Estimated by a model fitted to DFT

Q: What does ML-predicted HSE06 give for interstitial Co next to interstitial O in diamond-cubic Ge (Fd-3m)?
A: The complex binding energy for total charge +1 is 0.35 eV.

Q: What does surrogate HSE06 give for a complex of gallium at a zirconium site and lithium in place of one hafnium atom in HfZrO4 (Pc) (an ordered alloy) (remark: shallow levels aren't counted)?
A: The thermodynamic 0/-1 level above the valence band is 1.18 eV.

Task: estimate the surrogate HSE06 result for a nearest-neighbor pair of a niobium atom occupying a hafnium site and a lanthanum atom occupying a hafnium site in ferroelectric orthorhombic HfO2 (remark: shallow levels aren't counted).
Answer: -1/-2 level relative to the VBM 4.67 eV

Q: What does ML-predicted HSE06 give for Sn on interstitial sites, q = +4 in orthorhombic Si2N2O?
A: The migration barrier is 1.39 eV.

Task: estimate the estimated HSE06 result for the 0 state of C on the Zn site paired with a Zn vacancy in ZnO (wurtzite).
Answer: energy barrier for diffusion (excluding formation) 2.61 eV

Q: What does ML-estimated HSE06 give for substitutional Y on the Ga sublattice next to a Co interstitial in zinc-blende GaSb (F-43m)?
A: The neutral complex dissociation energy is 0.15 eV.

Q: What does estimated HSE06 give for the nearest-neighbour pair of the Al-on-Si substitution and the V_Si defect in alpha-quartz SiO2 (P3221)?
A: The pair binding energy at total charge -2 is 0.69 eV.

Q: What does ML-HSE06 give for Cu occupying one Ga site in the first coordination shell of the Mo-on-Ga substitution in β-Ga2O3 (remark: shallow levels aren't counted)?
A: The energy of the -1/-2 transition above the valence band top is 4 eV.

Q: What does estimated HSE06 give for a complex of Mg in place of one Si atom and Sb in place of one C atom in 4H-SiC (remark: shallow levels aren't counted)?
A: The E(0/-1) − E_VBM is 1.53 eV.

Task: estimate the estimated HSE06 result for Ba on Al's site next to Mo on Al's site in theta-Al2O3.
Answer: binding energy (positive if they attract) (Ba_Al(0) + Mo_Al(+2) → Ba_Al–Mo_Al(+2)) 1.04 eV

Q: What does surrogate HSE06 give for vacancy-mediated Mg_Zr (V_Zr partner) [-6] in ZrO2 (tetragonal)?
A: The migration energy is 2.6 eV.

Task: estimate the estimated r2SCAN result for interstitially diffusing Mn in charge state +1 in zinc-blende InP.
Answer: migration enthalpy 0.64 eV

Task: estimate the ML-predicted HSE06 result for La at a site normally held by B as a nearest neighbour of Be occupying one B site in h-BN (P63/mmc) (remark: shallow levels aren't counted).
Answer: ε(+1/0) referenced to the valence band edge 1.25 eV

Q: What does ML-predicted HSE06 give for N on Si's site next to interstitial Li in silicon (remark: shallow levels aren't counted)?
A: The transition level above valence band (+1/0) is 0.01 eV.

Task: estimate the estimated r2SCAN result for Br atom at an interstitial site with charge +1 in La2O3 (P-3m1) (hexagonal).
Answer: migration barrier 1 eV

Q: What does ML-estimated HSE06 give for Sr on the Ga sublattice with one K atom in an interstitial position as its nearest neighbour in wurtzite GaN (remark: shallow levels aren't counted)?
A: The thermodynamic charge transition level (+1/0) from the valence band is 0.34 eV.

Q: What does estimated HSE06 give for Co migration by the interstitial mechanism in Sc2O3 (Ia-3) (bixbyite, charge +3)?
A: The kinetic barrier to long-range diffusion is 2.11 eV.

Task: estimate the ML-predicted HSE06 result for vacancy-mediated K diffusion in C (Fd-3m) (diamond-cubic, on C's site, paired with a vacancy of C, charge +1).
Answer: rate-limiting migration barrier 8.3 eV

Task: estimate the surrogate r2SCAN result for Sn on the Mg site paired with a Mg vacancy in charge state -2 in rock-salt MgO.
Answer: kinetic barrier to long-range diffusion 2.46 eV

Task: estimate the ML-HSE06 result for B migration by the interstitial mechanism in In2O3 (Ia-3) (bixbyite, charge +1).
Answer: hopping barrier for long-range diffusion 1.64 eV